All values below are estimates from a machine-learned model of what the named method would give, not calculations or measurements. Some random noise has been added.

When cobalt(0001) bonded to silica(101) (α-cristobalite structure) with 7.3 atoms/nm² of N in between (remark: not checked against measurements) is treated with ML-predicted r2SCAN, the separation energy per unit area (after relaxation, impurity kept on the side that minimizes the energy) is 0.21 J/m^2.
For the relaxed film-substrate work of separation for the copper(001)-on-tin monoxide (001) (litharge type) interface carrying 8.7 Si atoms per square nanometre (remark: this method failed a lab check: a work of adhesion's change between two substrates), the ML-predicted r2SCAN+rVV10 value is about 0.8 J/m^2.
In the ML-predicted r2SCAN description of the Mg-on-Si substitution placed at the erbium monosilicide (CrB type)-on-silicon(110) interface (remark: an idealized interface), the best-site segregation energy is -2.08 eV.
For reference, the ML-predicted HSE06 E_bind (neutral pair from neutral constituents, energy cost of separating the pair) for Hf on Si's site next to interstitial Pt in diamond cubic Si (Fd-3m) is 2.1 eV.
The binding energy (neutral pair from neutral constituents, isolated defects minus complex) obtained with ML-predicted HSE06 for W on Si's site next to interstitial O in diamond cubic Si (Fd-3m) is 0.4 eV.
Note on substitutional C on the Si site placed at the amorphous yttrium zirconate-on-Si3Ge(001) interface (remark: an idealized interface; a learned potential made the glass): bulk-to-interface transfer energy (dopant energy at the best interface site minus that in the semiconductor) with ML-predicted r2SCAN is about -1.05 eV.
The ML-predicted r2SCAN value of the best-site segregation energy for an interstitial C atom placed at the MoAl5 (relaxed from COD 1522874)-on-germanium(111) interface (remark: an idealized interface) is -2.7 eV.
Note on substitutional Sb where chromium meets germanium(001) (remark: an idealized interface): energy of segregation (dopant at the optimal interface site minus dopant in the semiconductor) with ML-predicted r2SCAN is about -1.56 eV.
If ML-predicted r2SCAN is used for an interface between amorphous Si0.7Ge0.3O2 and silicon(001) containing substitutional P on the Si site (remark: an idealized interface; a learned potential made the glass), the resulting energy of segregation (dopant at the optimal interface site minus dopant in the semiconductor) is about -0.99 eV.
The ML-predicted HSE06 functional places the interstitial-to-cluster binding energy for the complex formed when a single Li interstitial joins a vacant site bordered by three Te in substitutional positions in diamond cubic elemental silicon (remark: all defects neutral) at 0.8 eV.
If ML-predicted r2SCAN+rVV10 is used for thorium dioxide (111) (fluorite type) coated with rhodium(001), with 7.4 atoms of N per square nanometre at the boundary (remark: this method failed a lab check: a work of adhesion's change between two substrates), the resulting work of separation (relaxed separated slabs minus the joined interface, per unit area, with the impurity on its preferred side) is about 1.1 J/m^2.
ML-predicted r2SCAN interface segregation energy for the Nb_i defect at the amorphous Al0.6Ti0.4O1.7/silicon(001) interface (remark: an idealized interface; a learned potential made the glass): about 0.32 eV.
Going by ML-predicted HSE06, the E_bind (neutral defects, isolated defects minus complex) for C(Ge)-Nb(i) in Ge should be about 1.3 eV.
Note that the ML-predicted HSE06 binding energy (separated minus paired, all defects neutral) for the 1NN complex of an adsorbed F atom with the Au adatom in ML tungsten disulfide is 3.3 eV.
The table lists the ML-predicted HSE06 association energy (neutral defects, isolated defects minus complex) for a complex of interstitial oxygen and a silicon dopant on a tin site (O$_{\mathrm{i}}$–Si$_{\mathrm{Sn}}$) in rutile SnO$_2$ (P4$_2$/mnm) as 0.1 eV.
ML-predicted r2SCAN puts the impurity-modified work of separation for the ruthenium aluminide (110)/B-terminated zirconium diboride (0001) (aluminium diboride type) boundary decorated with a sheet density of 1.3e15 F atoms per cm² (remark: not checked against measurements) at 0.1 J/m^2.
For the impurity-modified work of separation for the gallium(010)/tungsten disilicide (101) (molybdenum disilicide type) boundary decorated with a sheet density of 1.2e15 F atoms per cm² (remark: not checked against measurements), the ML-predicted r2SCAN value is 0.0 J/m^2.
System: nickel monoaluminide (110) in contact with vanadium disilicide (11-21) (C40 type) across an interface containing 4.8 Mn atoms per square nanometre (remark: this method has passed no lab check, and failed one on pairs that react); functional: ML-predicted r2SCAN+rVV10; relaxed separation energy per unit area: 3.1 J/m^2.
